Estimates for ideal, clean interfaces

Q: What does surrogate r²SCAN+rVV10 give for CaCd2P2(0001) [P-3m1] on CaMg2Bi2(0001) [P-3m1]?
A: The work of separation is 1.01 J/m².

Q: What does surrogate r²SCAN+rVV10 give for Pd4Se(110) [P-42_1c] on V2AlC(0001) [P6_3/mmc]?
A: The work of separation is 5.09 J/m².